Neural-network predictions for possibly hypothetical materials (not simulated directly):

Task: estimate the ML-r2SCAN with HSE06 band edges result for Sc on the Sr site in Sr7TiB6O18 (No. 148) (in the growth that favours it most) (remark: further charges may be stable).
Answer: formation energy (EF = Eg/2) -0.52 eV

Task: estimate the ML-r2SCAN result for Hf-Ti-Mg-O glass (cation ratio Hf:Ti:Mg = 60:27:13) (remark: a learned potential made the glass).
Answer: static dielectric constant ε0 20.7

Task: estimate the ML-HSE06 result for TiBeCs2O4 (100) (No. 25) (from the bulk band edges).
Answer: ionization energy 5.36 eV

Q: What does ML-PBEsol give for Hf3Co2N5 (110) (No. 139)?
A: The specific surface energy is 1.49 J/m2.

Q: What does ML-PBEsol give for a neutral Al vacancy in AgAl4Re (No. 216) (Al-rich)?
A: The E_form is 1.49 eV.

Q: What does ML-r2SCAN+rVV10 give for SnK2Te4 (No. 62)?
A: The mh* is 0.86 m_e.

Task: estimate the ML-r2SCAN+rVV10 result for Mn2SbMo3O13 (P21).
Answer: bulk modulus K 66 GPa

Task: estimate the ML-PBEsol result for SnCa (21-30) (No. 194).
Answer: specific surface energy 0.68 J/m2

Q: What does ML-r2SCAN+rVV10 give for cubic strontium titanate (100) on an orthorhombic AlGaN2 (100) [wurtzite (11-20)] substrate (remark: this method failed a lab check)?
A: The interfacial work of separation is 3.04 J/m2.

Q: What does ML-r2SCAN with HSE06 band edges give for a Ti vacancy in TiHfSr2O6 (No. 99) (in the growth that favours it most) (remark: further charges may be stable)?
A: The formation energy (EF = Eg/2) is 3.37 eV.

Task: estimate the ML-r2SCAN result for Ga2AsSb (110) covered by scandium dihydride.
Answer: areal energy density of the interface 0.49 J/m2

Q: What does ML-r2SCAN+rVV10 give for germanium-silicon-tellurium glass (30 at.% Ge, 17 at.% Si and 53 at.% Te) (remark: a learned potential made the glass)?
A: The energy of formation from the elements is 0.07 eV atom⁻¹.